Estimates from a network trained on simulations (not first-principles results):

ML-r2SCAN+rVV10 shifted to the HSE06 gap predicts that VAl6Am3Cl12F11 [C2/m] has a Δn (long-wavelength limit) of 0.05.
ML-r2SCAN+U shifted to the HSE06 gap gives Cu5O8 [C2] a Δn (long-wavelength limit) of 0.5.
ML-r2SCAN+rVV10 shifted to the HSE06 gap gives La2SrSe4 [I-42d] a Δn (long-wavelength limit) of 0.022.
ML-r2SCAN+rVV10 shifted to the HSE06 gap gives Li4Mg2SiSnS8 [R-3m] a Δn (long-wavelength limit) of 0.07.
ML-r2SCAN+rVV10 shifted to the HSE06 gap gives SrP2S6 [C2/c] a Δn (long-wavelength limit) of 0.12.
ML-r2SCAN shifted to the HSE06 gap predicts that IrTiBe4O8 [Cmmm] has a Δn (long-wavelength limit) of 0.23.
ML-r2SCAN+rVV10 shifted to the HSE06 gap predicts that C32H28N2O6Se2 [P-1] has a Δn (long-wavelength limit) of 0.4.
ML-r2SCAN+U shifted to the HSE06 gap gives RhPdAsO6 [P4_2nm] a Δn (long-wavelength limit) of 0.21.
ML-r2SCAN shifted to the HSE06 gap gives CaRaO2 [Pnma] a Δn (long-wavelength limit) of 0.021.
ML-r2SCAN shifted to the HSE06 gap gives NbBaLa2O6 [R-3] a Δn (long-wavelength limit) of 0.11.
ML-r2SCAN+rVV10 shifted to the HSE06 gap predicts that Li2TeSeS2 [Cc] has a Δn (long-wavelength limit) of 0.5.
ML-r2SCAN+U shifted to the HSE06 gap gives Zn2Ge3Pt3O14 [R3] a Δn (long-wavelength limit) of 0.10.
ML-r2SCAN+rVV10 shifted to the HSE06 gap predicts that Pb4SnSBr2O3 [P1] has a Δn (long-wavelength limit) of 0.13.
ML-r2SCAN shifted to the HSE06 gap predicts that Sb2H3P3O9 [P-1] has a Δn (long-wavelength limit) of 0.07.
ML-r2SCAN shifted to the HSE06 gap gives K3Lu(AsO4)2 [P-3m1] a Δn (long-wavelength limit) of 0.026.
ML-r2SCAN shifted to the HSE06 gap predicts that Pt6Ga2Li2Ba3S13O3 [Pmm2] has a Δn (long-wavelength limit) of 0.26.
ML-r2SCAN shifted to the HSE06 gap gives InSb3O9 [C2/c] a Δn (long-wavelength limit) of 0.04.
ML-r2SCAN shifted to the HSE06 gap gives TcNa5O5 [C2/m] a Δn (long-wavelength limit) of 0.5.
ML-r2SCAN shifted to the HSE06 gap gives V2SrO6 [P-31m] a Δn (long-wavelength limit) of 0.26.
ML-r2SCAN+rVV10 shifted to the HSE06 gap predicts that Mg2Ca3Te4S [P3m1] has a Δn (long-wavelength limit) of 0.020.
ML-r2SCAN shifted to the HSE06 gap gives Li3VO4 [Imm2] a Δn (long-wavelength limit) of 0.03.
ML-r2SCAN shifted to the HSE06 gap predicts that Ag3Mg2AsO6 [P3112] has a Δn (long-wavelength limit) of 0.04.
ML-r2SCAN+rVV10 shifted to the HSE06 gap predicts that Np2CaBr8 [C2/m] has a Δn (long-wavelength limit) of 0.08.
ML-r2SCAN+rVV10 shifted to the HSE06 gap gives InNaO2 [P-31c] a Δn (long-wavelength limit) of 0.08.
ML-r2SCAN+rVV10 shifted to the HSE06 gap gives C5H7N3OSb2 [P-1] a Δn (long-wavelength limit) of 0.22.
ML-r2SCAN+rVV10 shifted to the HSE06 gap predicts that LiAlI4O12 [P-1] has a Δn (long-wavelength limit) of 0.17.
ML-r2SCAN shifted to the HSE06 gap predicts that Na6TeO2 [P321] has a Δn (long-wavelength limit) of 0.012.
ML-r2SCAN shifted to the HSE06 gap predicts that Cd6Al3Y9Te2S4O18 [P1] has a Δn (long-wavelength limit) of 0.06.
ML-r2SCAN shifted to the HSE06 gap predicts that CdMn2Se2O6Br2 [Cmcm] has a Δn (long-wavelength limit) of 0.10.
ML-r2SCAN shifted to the HSE06 gap predicts that KBa3TaO6 [R-3c] has a Δn (long-wavelength limit) of 0.018.
ML-r2SCAN+rVV10 shifted to the HSE06 gap gives Rb2LiNbSe4 [Fddd] a Δn (long-wavelength limit) of 0.07.
ML-r2SCAN+rVV10 shifted to the HSE06 gap predicts that GeN2H4F2 [C2/m] has a Δn (long-wavelength limit) of 0.12.